Values estimated by a neural network for possibly hypothetical materials (not calculations):

tetragonal BiNaTe2 in I-42d
functional: ML-r²SCAN and r²SCAN+rVV10
static k value: 32.8

Y4CSO11 in I-4
functional: ML-r²SCAN+rVV10, with HSE06's ε∞
static k value: 13.6